# Machine-learning estimates for known or invented materials (not simulated directly)

K4HI2Cl (space group P2/m) by ML-r2SCAN+rVV10 -> mh* (DOS) 8.6 m_e
Ge₂TaO₆ (space group C2/m, #12) by ML-r2SCAN meta-GGA -> magnetization M 0.000 μ_B/atom
PtYGe(001) surface (space group Pnma, #62) by ML-r2SCAN meta-GGA -> isotropic surface stress f (tensile positive) 1.60 N/m
Ac2MoO6 (space group I41/acd), interstitial Ac, in the growth that favours it most by ML-r2SCAN with HSE06 band edges (remark: further charges may be stable) -> defect formation energy at the valence band maximum (q = -1) 8.39 eV
IrNi₈Al₇Sc₈ (space group C2/c, #15) by ML-r2SCAN meta-GGA -> V/N 15.7 Å^3/atom
Sn₂Ge₃C (space group P3m1, #156), Si(Ge), under the most favorable growth conditions for the defect by ML-r2SCAN with HSE06 band edges (remark: further charges may be stable) -> defect formation energy at the valence band maximum (q = 0) 0.13 eV
Al8In21Co32Sn3 (space group P-4m2) by ML-r2SCAN meta-GGA -> formation energy with SOC 0.03 eV per atom
NbU₃S₄ (space group P-43m, #215), neutral Va(Nb), niobium chemical potential at its upper limit by ML-r2SCAN meta-GGA -> formation energy of the unrelaxed defect 1.81 eV
Li₂Mn₃B₃S₉ (space group P1, #1) by ML-r2SCAN+U -> D_calc 2.64 g/cm³
C₇H₉NGaS (space group P2₁/c, #14) by ML-r2SCAN+rVV10 shifted to the HSE06 gap -> optical anisotropy Δn in the long-wavelength limit 0.252
Al₄Ag₃PdSr₂ (space group P-4m2, #115) by ML-r2SCAN meta-GGA -> stiffness coefficient c33 91 GPa
Cu₆B₈Mo₃Rh₄ (space group Pnnn, #48) by ML-r2SCAN meta-GGA -> stiffness coefficient c44 117.4 GPa
SrPdSO6 (space group P312) by ML-r2SCAN meta-GGA -> E_coh 4.44 eV per atom
Ru₂Ni₂CuGa₄Hf₃ (space group P-4, #81) by ML-r2SCAN meta-GGA -> bulk modulus divided by modulus of rigidity 2.08
Rh₃Cu₂Zr₈Y₂ (space group P3m1, #156) by ML-r2SCAN meta-GGA -> imaginary part of the interband dielectric function at 0.5 eV 91
La6V20Co3B10 (space group P42/nnm) by ML-r2SCAN meta-GGA -> density of states at the Fermi energy 0.671 per eV per atom
ScSr₂O₃Cl (space group P-42₁m, #113) by ML-r2SCAN+rVV10 shifted to the HSE06 gap -> optical constant n at 589 nm 1.89
ZrSn₃Se₈ (space group R-3m, #166) by ML-r2SCAN+rVV10 -> reflectivity at the bottom of the spectral dip 26.9 %
LiCu(SiO3)F (space group Pmc21) by ML-r2SCAN and HSE06 -> effective g33 along the optimum direction 69 mV m/N
In(101) on rock salt-structured HfC(001) by ML-r2SCAN+rVV10 -> interface distance d_int 2.55 Å
ZnRuNi₂N (space group P4/mmm, #123) by ML-r2SCAN meta-GGA -> imaginary part of the interband dielectric function at 5 eV 9.2
ZrNi₂Ga on an AlGaN₂(000-1) substrate by ML-r2SCAN with HSE06 band edges (remark: this method failed a lab check) -> p-type Schottky barrier 2.36 eV
Bi₄Ca₃O₁₂ (space group Im-3m, #229) by ML-DFT (PBEsol) -> Young's modulus (Y) 145 GPa
YPO₄ (yttrium orthophosphate) (space group P2/c, #13) by ML-DD-r2SCANH with spin-orbit coupling -> smallest vertical gap relative to the band gap Eg, both from DD-r2SCANH 0.082 eV
Cu2AlF5 (space group I-42m) by ML-r2SCAN+U -> Poisson ratio 0.393
GaMo₂Si₃ (space group P4mm, #99) by ML-r2SCAN meta-GGA -> magnitude of the spin polarisation of the Fermi-level density of states 21.8 %
PdTeS₃ (space group P-1, #2) by ML-r2SCAN meta-GGA -> r2SCAN gap without SOC 0.61 eV
RhCu₃Ca₂Si₄ (space group P-4m2, #115) by ML-r2SCAN meta-GGA -> ε1 at 633 nm -9.9
R-3c TeO3(01-12) on C2/c SrAl4O7(100) by ML-r2SCAN+rVV10 with HSE06 band edges -> CBO (TeO₃ − SrAl₄O₇) -3.94 eV
Rh₂PtSn₄Fe₅Ga₆ (space group C2/m, #12) by ML-r2SCAN meta-GGA -> R(650 nm) 56.1 %
Lu₄Rb₃KCl₁₆ (space group P-42m, #111), for T = 300 K by ML-r2SCAN+rVV10 -> median speed of heat-carrying phonons 1.47 km s⁻¹
Dy₂Ba₃Te₄P₂N₆ (space group P-1, #2), for T = 300 K by ML-r2SCAN+rVV10 -> cutoff frequency for 50% of the phonon heat transport 35.8 cm⁻¹